Predictions of a model fitted to DFT for possibly hypothetical materials (not first-principles results):

We ran ML-r²SCAN on Zn3Be3Se4S2 (space group No. 1) and found that its formation energy from the elements is -0.93 eV per atom.